Output of a DFT surrogate for possibly hypothetical materials (not first-principles results).

## amorphous Mn70Mg20Si10 oxide
an ML model of a learned potential results
density: 3.5 g/cm³

## amorphous As18Ge9Se44Te29
an ML model of a learned potential results
density: 4.6 g/cm³

## melt-quenched amorphous Si₀.₆₂Ta₀.₂₉Ti₀.₀₉Ox
an ML model of a learned potential results
density: 3.7 g/cm³

## melt-quenched amorphous As–Sb–Te–Se–S (24 at.% As, 23 at.% Sb, 6 at.% Te, 7 at.% Se and 40 at.% S)
an ML model of a learned potential results
density: 4.1 g/cm³

## melt-quenched amorphous Si–Sb–Se–S (15 at.% Si, 50 at.% Sb, 8 at.% Se and 27 at.% S)
an ML model of a learned potential results
density: 4.3 g/cm³

## amorphous Ge33Te52Si15
an ML model of a learned potential results
density: 4.9 g/cm³

## melt-quenched amorphous silicon strontium yttrium oxynitride (Si₀.₄₈Sr₀.₄₆Y₀.₀₆O₁.₀₉₈N₀.₂₇₅)
an ML model of a learned potential results
density: 3.8 g/cm³

## melt-quenched amorphous silicon tantalum oxynitride (Si₀.₇₅Ta₀.₂₅O₁.₃₄₂N₀.₅₂₂)
an ML model of a learned potential results
density: 3.9 g/cm³

## melt-quenched amorphous gallium lanthanum oxide (La/(Ga+La) = 0.08)
an ML model of a learned potential results
density: 4.5 g/cm³

## melt-quenched amorphous Sb–Te (57 at.% Sb and 43 at.% Te)
an ML model of a learned potential results
density: 6.1 g/cm³

## amorphous Sb24Si16Ge34S26
an ML model of a learned potential results
density: 4.1 g/cm³

## melt-quenched amorphous silicon magnesium scandium oxynitride (Si₀.₄₄Mg₀.₄₁Sc₀.₁₅O₁.₁₅₉N₀.₂₃₇)
an ML model of a learned potential results
density: 2.9 g/cm³

## melt-quenched amorphous Ga–Ge–Si–Se–S (9 at.% Ga, 7 at.% Ge, 25 at.% Si, 17 at.% Se and 42 at.% S)
an ML model of a learned potential results
density: 2.6 g/cm³

## melt-quenched amorphous As–Se–S (12 at.% As, 43 at.% Se and 45 at.% S)
an ML model of a learned potential results
density: 3.2 g/cm³

## melt-quenched amorphous Si–As–Te–Se (15 at.% Si, 34 at.% As, 23 at.% Te and 28 at.% Se)
an ML model of a learned potential results
density: 4.2 g/cm³

## melt-quenched amorphous silicon strontium oxynitride (Si₀.₉₆Sr₀.₀₄O₁.₅₅N₀.₂₇₃)
an ML model of a learned potential results
density: 2.5 g/cm³

## melt-quenched amorphous silicon tantalum yttrium oxynitride (Si₀.₄₁Ta₀.₃Y₀.₂₉O₁.₆₆₅N₀.₂₂₇)
an ML model of a learned potential results
density: 5.0 g/cm³

## melt-quenched amorphous Si₀.₃₄In₀.₂₆Ti₀.₂₆Sr₀.₁₄Ox
an ML model of a learned potential results
density: 3.9 g/cm³

## melt-quenched amorphous Ga–Ge–Se (50 at.% Ga, 43 at.% Ge and 7 at.% Se)
an ML model of a learned potential results
density: 4.8 g/cm³

## amorphous Si63Mg37 oxide
an ML model of a learned potential results
density: 2.5 g/cm³

## melt-quenched amorphous silicon magnesium oxynitride (Si₀.₉₄Mg₀.₀₆O₁.₃₁₆N₀.₄₁₆)
an ML model of a learned potential results
density: 2.5 g/cm³

## melt-quenched amorphous Si–Te–O (28 at.% Si, 64 at.% Te and 8 at.% O)
an ML model of a learned potential results
density: 4.3 g/cm³

## melt-quenched amorphous Ga–Ge–Sb–S (28 at.% Ga, 8 at.% Ge, 7 at.% Sb and 57 at.% S)
an ML model of a learned potential results
density: 3.5 g/cm³

## amorphous Ge31Ga9Si9Se51
an ML model of a learned potential results
density: 4.4 g/cm³

## melt-quenched amorphous As–Se–S (26 at.% As, 50 at.% Se and 24 at.% S)
an ML model of a learned potential results
density: 3.7 g/cm³

## melt-quenched amorphous TeYOx (Te:Y = 85:15)
an ML model of a learned potential results
density: 4.7 g/cm³

## melt-quenched amorphous La₀.₆₇Si₀.₃₃Ox
an ML model of a learned potential results
density: 5.2 g/cm³

## melt-quenched amorphous Ge–As–Sb–S (19 at.% Ge, 56 at.% As, 6 at.% Sb and 19 at.% S)
an ML model of a learned potential results
density: 4.4 g/cm³

## melt-quenched amorphous Si₀.₅₈Mg₀.₃₆Sc₀.₀₆Ox
an ML model of a learned potential results
density: 2.6 g/cm³

## melt-quenched amorphous Ge–Sb–Se–S (24 at.% Ge, 4 at.% Sb, 38 at.% Se and 34 at.% S)
an ML model of a learned potential results
density: 3.3 g/cm³

## melt-quenched amorphous As–Te–Se (33 at.% As, 56 at.% Te and 11 at.% Se)
an ML model of a learned potential results
density: 5.3 g/cm³

## melt-quenched amorphous Ge–Si–As (40 at.% Ge, 14 at.% Si and 46 at.% As)
an ML model of a learned potential results
density: 4.6 g/cm³